ML-r²SCAN gives Nb2Sr3Ga in R-3m a resistivity times mean free path along best axis of 21.3 ×10⁻¹⁶ Ω m².
ML-r2SCAN+rVV10 with HSE06 band edges predicts that a Se self-interstitial in Ac2Se2Te in Pnma (at the allowed chemical potentials that minimize its formation energy) (remark: further charges may be stable) has a formation energy with Fermi level at valence band top (charge -1) of 3.32 eV.
ML-r2SCAN shifted to the HSE06 gap gives Hg2Pt3O8 in R-3m a Abbe number of 12.4.
ML-r2SCAN+rVV10 shifted to the HSE06 gap predicts that CaTe2 in I4/mcm has an efficiency of an ideal solar cell 0.5 μm thick by direct absorption of 5.1 %.
ML-r²SCAN gives O2W3Cr4 in P-3m1 a cohesive energy of 5.42 eV/atom.
ML-r2SCAN + spin-orbit coupling gives NdAu3O6 in C2/m a conduction spin splitting coefficient α of 0.0000 eV Å.
ML-r²SCAN predicts that Sr3ZrPd12 in P-4 has a cohesive energy of 4.28 eV/atom.
ML-r2SCANh gives CuAlGeS4 in I-4 a density of 3.39 g/cm³.
ML-r²SCAN gives Sr3Lu4O9 in R32 a largest harvesting figure of 0.36 GPa.
ML-r2SCAN+rVV10 predicts that ZnGeSbAs in Cc (temp. 300 K) has a lattice thermal diffusivity of 8.6 mm²/s.
ML-r2SCAN+U shifted to the HSE06 gap predicts that Fe2MnPuO6 in R-3 has a refractive index at 589 nm (across c) of 2.94.
ML-r²SCAN gives Ba2Mg2AlAu in I-4 a states at Fermi level of 0.75 per eV per atom.
ML-r²SCAN predicts that CrTi2O4 in C2/m has a formation energy with spin-orbit coupling of -2.81 eV/atom.
ML-r²SCAN predicts that Tl4Se3(FeSe3)2 in P21/c (temp. 300 K) has a heat capacity weighted anharmonic linewidth percent of frequency of 7.14.
ML-r2SCAN shifted to the HSE06 gap predicts that La3MgGaS7 in P63 has a refractive index at 589 nm (across c) of 2.57.
ML-r²SCAN predicts that YNiGe2 in Cmcm has a vibrational free energy (200 K) of 7.2 meV/atom.